Rough figures, taken from calculations and perturbed at random

| compound | space group | case | theory | remark | result |
|---|---|---|---|---|---|
| 2H-WS2 | P63/mmc | O on S's site next to a vacancy of W | approximate HSE06 | - | energy lowering upon pairing, O_S(0) + v_W(0) → O_S–v_W(0) 0.75 eV |
| diamond cubic Si | - | single Sb atom replacing Si in the first coordination shell of an empty Si lattice site | approximate HSE06 | - | binding energy (positive if they attract) (Sb_Si(+1) + v_Si(-1) → Sb_Si–v_Si(0)) 1.53 eV |
| α-quartz SiO2 | - | C replacing an O atom next to P replacing a Si atom | approximate HSE06 | - | E_B (neutral) 3.45 eV |
| MgO | Fm-3m | Na atom occupying a Mg site beside F in place of one O atom | approximate HSE06 | - | binding energy at E_F = the valence band's top 0.43 eV |
| polar orthorhombic HfO2 | - | N on O's site next to Ta on Hf's site | approximate HSE06 | - | binding energy (positive if they attract) (N_O(0) + Ta_Hf(+1) → N_O–Ta_Hf(+1)) 0.74 eV |
| monoclinic ZrO2 | P21/c | Hf on the Zr sublattice as a nearest neighbour of N on the O sublattice | approximate HSE06 | - | binding energy (positive if they attract) (between neutral defects) -0.3 eV |
| SiGe, ordered as zinc blende (the real alloy is random) | - | first-neighbour pair formed by B substituting for Ge and substitutional Sn on the Ge site | approximate HSE06 | B_Ge–Sn_Ge(-1) can rearrange into a lower defect; Sn_Ge(0) can rearrange into a lower defect | binding energy (positive if they attract) (B_Ge(-1) + Sn_Ge(0) → B_Ge–Sn_Ge(-1)) 0.02 eV |
| α-Al2O3 | - | complex of Zn substituting for Al and C substituting for O at nearest-neighbour separation | approximate HSE06 | - | binding energy of the neutral pair 2.1 eV |
| h-BN | - | single N vacancy adjacent to the O-on-N substitution | approximate HSE06 | O_N–v_N(+1) has rearranged away from the named sites; O_N–v_N can rearrange into a lower defect | binding energy (positive if they attract) (O_N(+1) + v_N(0) → O_N–v_N(+1)) 0.19 eV |
| hexagonal La2O3 | - | Sr on La's site next to a vacancy of La | approximate HSE06 | - | reaction energy gain for Sr_La(-1) + v_La(-3) → Sr_La–v_La(-4) -0.77 eV |
| hexagonal GaN | - | scandium on the gallium site paired with a Si_Ga substitution | approximate HSE06 | - | equilibrium binding energy at mid-gap 0.28 eV |
| zinc-blende AlAs | - | complex of carbon substituting for arsenic and a hydrogen interstitial | approximate HSE06 | - | complex binding energy, C_As(-1) + H_i(+1) → C_As–H_i(0) 1.32 eV |
| 4H-SiC | P63mc | substitutional B on the C site and O at a site normally held by C on neighbouring sites | approximate HSE06 | - | energy gain upon B_C(-1) + O_C(+1) → B_C–O_C(0) 0.41 eV |
| rhombohedral perovskite LaAlO3 | - | Si at a site normally held by Al immediately neighbouring a single Hf atom replacing Al | approximate HSE06 | - | binding energy (positive if they attract) (Hf_Al(+1) + Si_Al(+1) → Hf_Al–Si_Al(+2)) 0.22 eV |
| Hf0.5Zr0.5O2 in hafnia's polar orthorhombic form, with Hf and Zr in alternate (001) planes | - | Sc at a Hf site beside a N atom occupying an O site | approximate HSE06 | - | charge-neutral pair binding energy 2.33 eV |
| ZrSiO4 | I41/amd | F on O's site next to a vacancy of O | approximate HSE06 | - | binding energy of the +3 complex 0.34 eV |
| diamond | - | single Si atom replacing C immediately neighbouring the S_C substitutional defect | approximate HSE06 | - | binding energy of the +1 complex -0.21 eV |
| zinc-blende CdTe | F-43m | 1NN complex of the Na_Cd substitutional defect with Cl occupying one Te site | approximate HSE06 | - | binding energy at E_F = the conduction band's bottom 0.94 eV |
| InGaZnO4 | P2/m | single F atom replacing O in the first coordination shell of a single F atom replacing O, an ordered alloy | approximate HSE06 | - | binding energy (positive if they attract) (between neutral defects) 0.29 eV |
| germanium | - | Al on Ge's site next to Bi on Ge's site | approximate HSE06 | - | binding energy (positive if they attract) (Fermi level at mid-gap) 0.51 eV |
| wurtzite AlN | - | complex of substitutional Ga on the Al sublattice and S on the N site | approximate HSE06 | - | binding energy (positive if they attract) (Ga_Al(0) + S_N(+1) → Ga_Al–S_N(+1)) 0.43 eV |
| 2H-WSe2 | P63/mmc | O_Se-H_i complex | approximate HSE06 | - | Fermi-level-dependent binding energy at mid-gap -0.03 eV |
| beta-Ga2O3 | C2/m | Mg substituting for Ga and the Mg-on-Ga substitution side by side | approximate HSE06 | - | binding energy (positive if they attract) (Mg_Ga(-1) + Mg_Ga(0) → Mg_Ga–Mg_Ga(-1)) -0.23 eV |